ML-HSE06 predicts that Li_Mg in wurtzite-derived Mg₂PN₃ (remark: further charges may be stable) has a (0/-1) CTL above the VBM of 0.43 eV.
ML-r2SCAN predicts that a-GeSbSe (atomic ratio Ge:Sb:Se = 15:31:54) (remark: a learned potential made the glass) has a static k value of 21.8.